Machine-learning estimates, not calculations

With estimated HSE06, we obtain for Ge replacing a Si atom beside Be on the Si site in α-quartz SiO2 in P3221 a binding energy in the neutral charge state of 0.27 eV.
With surrogate HSE06, we obtain for a nearest-neighbor pair of a F_i interstitial and F substituting for O in beta-Ga2O3 (remark: shallow levels aren't counted) a ε(+2/+1) above the valence band maximum of 0.26 eV.
Calculations on Mo substituting for In beside Ca substituting for In in bixbyite In2O3 in Ia-3 with estimated HSE06 (remark: shallow levels aren't counted) yield a transition level for +2/+1 relative to the VBM of 2.02 eV.
Calculations on the first-neighbour pair formed by an interstitial N atom and B substituting for Al in θ-Al2O3 with ML-estimated HSE06 yield a charge-conserving binding energy for B_Al(0) + N_i(-1) → B_Al–N_i(-1) of 0.72 eV.
With ML-HSE06, we obtain for the C_O-Te_O pair in orthorhombic Si2N2O (remark: shallow levels aren't counted) a ε(+2/+1) − E_V of 0.87 eV.
With ML-estimated HSE06, we obtain for a vacancy on the hafnium site beside a Ni_Hf substitution in hafnon (HfSiO4) a fixed-charge binding energy (q = 0) of 1.06 eV.
Calculations on a complex of a P atom occupying an As site and a H_i interstitial in zinc-blende GaAs with ML-predicted HSE06 yield a binding energy (positive if they attract) (P_As(0) + H_i(+1) → P_As–H_i(+1)) of 0.42 eV.
Calculations on Cl on P's site next to Se on P's site in ZB InP with ML-estimated HSE06 (remark: shallow levels aren't counted) yield a ε(+3/+1) − E_V of 0.8 eV.
With ML-r2SCAN, we obtain for I_Si + V_Si complex in the -2 charge state in SiC in P63mc (4H) a diffusion barrier of 3.8 eV.
With estimated HSE06, we obtain for the F_O-Cu_i complex in monoclinic HfO2 in P21/c a binding energy (positive if they attract) (between neutral defects) of 1.45 eV.
Calculations on a single O atom replacing N and interstitial Be on neighbouring sites in wurtzite GaN with estimated HSE06 yield a pair binding energy (O_N(+1) + Be_i(+2) + 2 e⁻ → O_N–Be_i(+1)) of 0.04 eV.
With ML-HSE06, we obtain for a nearest-neighbor pair of I at an O site and substitutional Hf on the La sublattice in rhombohedral LaAlO3 (remark: shallow levels aren't counted) a +4/+2 level relative to the VBM of 0.55 eV.
Calculations on a nearest-neighbor pair of Zr on the Si site and a La atom occupying a Si site in β-Si3N4 with ML-predicted HSE06 yield an association energy for La_Si(0) + Zr_Si(0) → La_Si–Zr_Si(0) of 0.36 eV.
With ML-predicted HSE06, we obtain for a C_Mg substitution paired with Ga replacing a Mg atom in rock-salt MgO an energy released by the reaction C_Mg(-2) + Ga_Mg(-1) → C_Mg–Ga_Mg(-3) of 2.29 eV.
With estimated HSE06, we obtain for a complex of P occupying one Ge site and Na substituting for Ge at nearest-neighbour separation in alpha-quartz GeO2 (remark: shallow levels aren't counted) a +2/+1 level, VBM-referenced of 0.79 eV.
Calculations on Sc_Ca bound to a nearest-neighbour Ca vacancy [-1] in CaF2 (fluorite-type) with estimated r2SCAN yield a migration barrier of 2.48 eV.
Calculations on Lu_i [+1] in BN in P63/mmc (hexagonal) with surrogate HSE06 yield a migration barrier of 0.46 eV.
Calculations on cobalt at an interstitial site neighboring vanadium at an interstitial site in Si with surrogate HSE06 yield a binding energy (Co_i[+] + vanadium_i[+] -> (Co_i–vanadium_i)[2+], positive = bound) of 0.06 eV.
With estimated HSE06, we obtain for a nearest-neighbor pair of a Cu interstitial and F replacing an O atom in wurtzite BeO in P63mc (remark: shallow levels aren't counted) a thermodynamic -2/-3 level above the valence band of 9.47 eV.
With ML-predicted HSE06, we obtain for B on Zr's site next to Sr on Zr's site in monoclinic ZrO2 in P21/c (remark: shallow levels aren't counted) a ε(0/-1) − E_V of 0.92 eV.
With ML-predicted HSE06, we obtain for Li at an interstitial site next to substitutional Se on the Ge site in diamond-cubic Ge (remark: shallow levels aren't counted) a thermodynamic charge transition level (+3/+1) from the valence band of 0.39 eV.
With ML-predicted HSE06, we obtain for the first-neighbour pair formed by one Sc atom in place of a host Al atom and the Re-on-Al substitution in wurtzite AlN (remark: shallow levels aren't counted) a +3/+2 level relative to the VBM of 0.54 eV.
Calculations on In on Sc's site next to Sn on Sc's site in bixbyite Sc2O3 with ML-estimated HSE06 yield a binding energy (positive if they attract) (In_Sc(-2) + Sn_Sc(-1) → In_Sc–Sn_Sc(-3)) of -0.18 eV.
With estimated HSE06, we obtain for a complex of selenium substituting for tungsten and zinc in place of one tungsten atom in 2H-WSe2 a fixed-charge binding energy (q = -1) of 0.39 eV.
With ML-estimated HSE06, we obtain for the 1NN complex of one P atom in place of a host Zn atom with the Si_Zn substitutional defect in wurtzite ZnO (remark: shallow levels aren't counted) a +5/+3 level, VBM-referenced of 1.1 eV.
With surrogate HSE06, we obtain for a vacancy of Te next to a vacancy of Te in sphalerite ZnTe a binding energy associated with v_Te(+2) + v_Te(+2) → v_Te–v_Te(+4) of -1.1 eV.
Calculations on Ta in place of one Hf atom paired with W in place of one Hf atom in HfZrO4 in Pc (an ordered alloy) with ML-HSE06 yield an equilibrium binding energy at mid-gap of 0.02 eV.
Calculations on interstitial Pd, q = +3 in Cu2O in Pn-3m (cuprite) with ML-estimated HSE06 yield a rate-limiting migration barrier of 0.95 eV.
Calculations on Cd at a site normally held by Zr directly beside Hf on the Si sublattice in ZrSiO4 in I41/amd with estimated HSE06 yield a binding energy (positive if they attract) (Cd_Zr(+1) + Hf_Si(0) → Cd_Zr–Hf_Si(+1)) of 0.4 eV.
Calculations on As on Sb's site next to C on Sb's site in zinc-blende GaSb with estimated HSE06 yield a binding energy (positive if they attract) (between neutral defects) of -0.11 eV.
With ML-predicted HSE06, we obtain for As substituting Se and migrating via a Se vacancy [-1] in zinc-blende ZnSe an energy barrier for diffusion (excluding formation) of 2.39 eV.
With ML-estimated HSE06, we obtain for cadmium substituting for gallium next to silicon substituting for phosphorus in zinc-blende GaP a pair binding energy at total charge -1 of 0 eV.